Surrogate-model predictions

Ti2InN(0001) on a PrB6(111) substrate
functional: ML-estimated r2SCAN+rVV10
W_sep: 4.12 J/m2

ZrB12(100) on a NbTe2(10-1) substrate
functional: ML-estimated r2SCAN+rVV10
W_sep: 0.63 J/m2

Fd-3m ZnAl2O4(100) on Fm-3m NaCl(100)
functional: ML-estimated r2SCAN+rVV10
W_sep: 0.81 J/m2

CuAl2(110) on a wurtzite CuI(0001)B substrate
functional: ML-estimated r2SCAN+rVV10
remark: this method failed a lab check: work of separation
W_sep: 0.35 J/m2

SrNb4O6(001) on a CdTe(100) substrate
functional: ML-estimated r2SCAN+rVV10
remark: this method failed a lab check: work of separation
W_sep: 0.91 J/m2

NiSb(10-10) on a MoSi2(001) substrate
functional: ML-estimated r2SCAN+rVV10
W_sep: 1.4 J/m2

ZrGe2(010) on a ScSb(100) substrate
functional: ML-estimated r2SCAN+rVV10
W_sep: 1.52 J/m2

PrMg2(100) on a hexagonal C(0001) substrate
functional: ML-estimated r2SCAN+rVV10
W_sep: 0.92 J/m2

In(101) on a PbWO4(101) substrate
functional: ML-estimated r2SCAN+rVV10
remark: this method failed a lab check: a work of adhesion's change between two substrates
W_sep: 0.45 J/m2

AlB2(10-12) on a Nb2C(100) substrate
functional: ML-estimated r2SCAN+rVV10
W_sep: 3.7 J/m2

Cr(100) on a ScS(100) substrate
functional: ML-estimated r2SCAN+rVV10
W_sep: 1.51 J/m2

TeO2(110) on a HgF2(111) substrate
functional: ML-estimated r2SCAN+rVV10
W_sep: 0.71 J/m2

Mo3Ga(110) on a MgMoN2(0001) substrate
functional: ML-estimated r2SCAN+rVV10
remark: this method failed a lab check: work of separation
W_sep: 3.06 J/m2

FeNi(101) on an Ir3Ge7(110) substrate
functional: ML-estimated r2SCAN+rVV10
W_sep: 3.16 J/m2

P63/mmc TiSe(10-10) on P4mm BaTiO3(110)
functional: ML-estimated r2SCAN+rVV10
remark: this method failed a lab check: work of separation
W_sep: 1.31 J/m2

Ni(100) on a W2B(001) substrate
functional: ML-estimated r2SCAN+rVV10
W_sep: 6.28 J/m2

KI(100) on an AgCoO2(0001) substrate
functional: ML-estimated r2SCAN+rVV10
W_sep: 0.75 J/m2

Fm-3m HfB12(111) on Pm-3m TmMg(100)
functional: ML-estimated r2SCAN+rVV10
W_sep: 4.56 J/m2

Si(100) on a Ba2ZrS4(001) substrate
functional: ML-estimated r2SCAN+rVV10
W_sep: 0.82 J/m2

Ni2B(110) on a CaSe(100) substrate
functional: ML-estimated r2SCAN+rVV10
remark: this method failed a lab check: work of separation
W_sep: 1.39 J/m2

Ba2BiSbO6(10-14) on a PbF2(110) substrate
functional: ML-estimated r2SCAN+rVV10
W_sep: 0.66 J/m2

IrGe(001) on a Lu(10-11) substrate
functional: ML-estimated r2SCAN+rVV10
W_sep: 4.22 J/m2

CaGeN2(110) on a Ba2NF(01-12) substrate
functional: ML-estimated r2SCAN+rVV10
W_sep: 0.81 J/m2

Ni(001) on an Al2SiO5(101) substrate
functional: ML-estimated r2SCAN+rVV10
remark: this method failed a lab check: a work of adhesion's change between two substrates
W_sep: 1.23 J/m2